ML-r2SCAN gives triclinic Ir₆Mg₃Ni₂ (P-1) a N(E_F) including spin-orbit coupling of 0.71 per eV per atom. ML-r2SCAN predicts that orthorhombic Al₅Pt₄Sr₂ (Fmmm) has a N(E_F) including spin-orbit coupling of 0.344 per eV per atom. ML-r2SCAN gives rhombohedral La₃Ni₇Rh₂ (R-3m) a N(E_F) including spin-orbit coupling of 0.71 per eV per atom. ML-r2SCAN+rVV10 predicts that InCu2Br6 (C2/m) has a N(E_F) including spin-orbit coupling of 0.502 per eV per atom. ML-r2SCAN predicts that orthorhombic P₂Zr₃ (Pnma) has a N(E_F) including spin-orbit coupling of 0.452 per eV per atom. ML-r2SCAN gives orthorhombic CuInPr (Pnma) a N(E_F) including spin-orbit coupling of 0.75 per eV per atom. ML-r2SCAN gives orthorhombic B₄TiV₂W (Amm2) a N(E_F) including spin-orbit coupling of 0.274 per eV per atom. ML-r2SCAN gives tetragonal PdPt₄Zr₅ (P4/mmm) a N(E_F) including spin-orbit coupling of 0.81 per eV per atom. ML-r2SCAN predicts that orthorhombic GaNb₁₂Si₃ (Pmmm) has a N(E_F) including spin-orbit coupling of 1.25 per eV per atom. ML-r2SCAN+rVV10 predicts that GeS (Fm-3m) has a N(E_F) including spin-orbit coupling of 0.0049 per eV per atom. ML-r2SCAN gives orthorhombic Pd₈Y₂Zn (Immm) a N(E_F) including spin-orbit coupling of 0.319 per eV per atom. ML-r2SCAN predicts that tetragonal In₃PtY₄ (P4/mmm) has a N(E_F) including spin-orbit coupling of 0.511 per eV per atom. ML-r2SCAN gives tetragonal Pd₅RbS (P4/mmm) a N(E_F) including spin-orbit coupling of 0.495 per eV per atom. ML-r2SCAN gives tetragonal CuHfPd (I4mm) a N(E_F) including spin-orbit coupling of 0.377 per eV per atom. ML-r2SCAN predicts that orthorhombic NiPdWZn (Pmmm) has a N(E_F) including spin-orbit coupling of 0.518 per eV per atom. ML-r2SCAN predicts that rhombohedral AuCuIr₂Sc₄ (R-3m) has a N(E_F) including spin-orbit coupling of 0.551 per eV per atom. ML-r2SCAN predicts that Sr8Y3MgAg16Bi12 (P2/m) has a N(E_F) including spin-orbit coupling of 0.194 per eV per atom. ML-r2SCAN predicts that tetragonal Cd₅Pt₃ (I-4m2) has a N(E_F) including spin-orbit coupling of 0.288 per eV per atom. ML-r2SCAN predicts that rhombohedral Ba₃C₂Ni₇ (R-3m) has a N(E_F) including spin-orbit coupling of 0.379 per eV per atom. ML-r2SCAN predicts that orthorhombic Rh₂VZn (Cmcm) has a N(E_F) including spin-orbit coupling of 0.467 per eV per atom. ML-r2SCAN gives La2Mg3Bi4 (Cmce) a N(E_F) including spin-orbit coupling of 0.233 per eV per atom. ML-r2SCAN+rVV10 predicts that monoclinic Bi₄CuPt (P2₁/c) has a N(E_F) including spin-orbit coupling of 0.480 per eV per atom. ML-r2SCAN+rVV10 gives hexagonal YO (yttrium(II) oxide) (P-6m2) a N(E_F) including spin-orbit coupling of 0.117 per eV per atom. ML-r2SCAN predicts that trigonal Al₄Ni₁₅Pt (P3m1) has a N(E_F) including spin-orbit coupling of 0.78 per eV per atom.